Estimated by a model fitted to DFT

We ran ML-estimated DFT-HSE06 on a complex of an aluminum-for-boron substitution and a sodium-for-boron substitution in hexagonal BN and found that its pair binding energy for neutral defects (positive if bound) is 1.15 eV.

We ran estimated DFT-HSE06 on a complex of a rhenium-for-silicon substitution and the cobalt interstitial in zinc-blende Si0.5Ge0.5 in F-43m, No. 216 (modeled as an ordered alloy) (remark: shallow levels aren't counted) and found that its (+/0) defect level below the bottom of the conduction band is 0.55 eV.